Learned estimates of DFT results for possibly hypothetical materials (not first-principles results)

Ni2C [Pnnm] / ML-r2SCAN (remark: without LO-TO splitting) / maximum zone-center phonon frequency (no LO-TO splitting): 718 cm^-1